## amorphous Fe0.74Ta0.15Co0.11 alloy
ML-r2SCAN results
remark: a learned potential made the glass; the modulus is about 15% above a fully relaxed glass's
modulus of elasticity in tension: 154 GPa

## P63/mmc MoTe2(0001) on Pnma SnS(100)
ML-r2SCAN+rVV10 with HSE06 band edges results
band offset VBM(film) − VBM(substrate): -0.37 eV

## Na3Y7Ge2Se8 in P1, (110) surface
ML-r2SCAN results
surface energy σ: 0.55 J/m2

## Sc2AsS in I41/amd, Sc_S + S_Sc antisite pair, charge: 0
ML-r2SCAN results
close anti-site pair energy: 7.59 eV

## LiBe2AlS4 in P21/c
ML-r2SCAN+D4 results
predicted electronic band gap: 4.08 eV

## a-Hf0.69P0.26Al0.05O2.1
ML-r2SCAN results
remark: a learned potential made the glass
low-frequency dielectric constant: 12.5

## Cu2HgSiTe4(103) on a germanium selenide (001) substrate, coincidence cell 2
ML-r2SCAN+rVV10 with HSE06 band edges results
band offset VBM(film) − VBM(substrate): 0.05 eV

## La3Pd4Sn6 in Pnma, Vac_La^{0} center, La-rich chemical potentials
ML-r2SCAN results
defect formation energy: 3.68 eV

## (110) Mn2CoGaC surface in P4/mmm
ML-r2SCAN results
surface energy σ: 1.75 J/m2

## KNaHfF6 in P-31c, 300 K
ML-r2SCAN results
k_L (no isotope scattering): 1.12 W/mK

## Os(BrH3)4(BrO)Cl3 in I4mm
ML-HSE06 results
predicted electronic band gap: 2.55 eV

## rock salt-type lithium chloride (001)–lanthanum(001) interface
ML-r2SCAN+rVV10 results
remark: this method failed a lab check
interfacial cleavage energy: 0.39 J/m2

## (101) YSi2Ni surface in I4/mcm
ML-r2SCAN results
electron work function: 3.82 eV

## (102) HfNbAl4 surface in Immm
ML-r2SCAN+rVV10 results
surface energy σ: 2.00 J/m2

## K5VO5 in C2/m
ML-r2SCANh results
predicted electronic band gap: 2.71 eV

## AgScSe2 in R-3m, Se_i center, under the most favorable growth conditions for the defect
ML-r2SCAN with HSE06 band edges results
remark: further charges may be stable
formation energy with the Fermi level at midgap: 1.79 eV

## Rb(HNO3)2(NO3) in P1
ML-HSE06 results
predicted electronic band gap: 5.01 eV

## Pnma Ca2Si(100) on Fm-3m Co2FeAl(110)
ML-r2SCAN+rVV10 results
remark: this method failed a lab check
work of separation (WoS): 1.85 J/m2

## indium nitride (11-20) on top of zinc hexafluorostannate (01-12)
ML-r2SCAN+rVV10 results
remark: this method failed a lab check
work of separation (WoS): 1.12 J/m2

## β-(AlxGa1−x)2O3 (x = 0.125)/β-AlxIn1−xGaO3 (x = 0.5) on a (−201) β-Al0.75Ga1.25O3 substrate
an ML model of a dielectric-dependent hybrid+SOC results
remark: this method failed a lab check
band offset CBM(second layer) − CBM(first layer): -0.16 eV

## ordered Hg0.125Zn0.875SbPS in P1
ML-HSE06 results
predicted electronic band gap: 1.43 eV

## Ir2CuAu in C2/m
ML-r2SCAN results
predicted electronic band gap: 0.00 eV

## indium deposited on alumina
ML-r2SCAN results
remark: a learned potential made the glass
unrelaxed work of separation: 0.38 J/m2

## SrB2S6 in Cmce, at 300 K
ML-r2SCAN results
k_L (no isotope scattering): 1.31 W/mK

## LiAl(CO3)2 in R-3
ML-HSE06 results
ΔH_f: -2.00 eV atom⁻¹

## P-3m1 TiSe2(0001) on Pnma LaFeO3(110)
ML-r2SCAN+rVV10 with HSE06 band edges results
remark: this method failed a lab check
n-type SBH: 2.46 eV

## Ag3TaO4 in P21
ML-r2SCAN+rVV10 results
remark: without LO-TO splitting
highest optical phonon frequency at Γ: 808 cm-1

## Sr-ended orthorhombic perovskite-type strontium hafnate (101)–antimony(0001) interface
ML-r2SCAN+rVV10 with HSE06 band edges results
n-type SBH: 3.75 eV

## a-Zn0.38Y0.26In0.26Al0.1O1.31
ML-r2SCAN+rVV10 results
remark: a learned potential made the glass
formation energy: -2.42 eV atom⁻¹

## amorphous Si72Fe28 oxide
ML-r2SCAN with HSE06's shift results
remark: a learned potential made the glass; this method failed a lab check
predicted Tauc band gap: 4.85 eV

## AgHg2GaSe4 in I-42m, Vac_Se center, under the most favorable growth conditions for the defect
ML-r2SCAN with HSE06 band edges results
remark: further charges may be stable
formation energy with the Fermi level at midgap: 0.86 eV

## Sc3Si5 on N-terminated diamond(001)
ML-r2SCAN results
energy per unit interface area: 1.76 J/m2